Machine-learning estimates, not calculations

Compound & System & Theory & Result \\
\hline
germanium (Ge) & Cl(i)–Te(Ge) & ML-predicted HSE & binding energy of the complex (Fermi level at the valence band maximum, energy released on pairing) -0.48 eV \\
elemental silicon (Si) & O(i)–Mg(Si) & ML-estimated HSE & binding energy of the complex ((Mg(Si)-O(i))^{0} from Mg(Si)^{0} + O(i)^{0}, energy released on pairing) 1.26 eV \\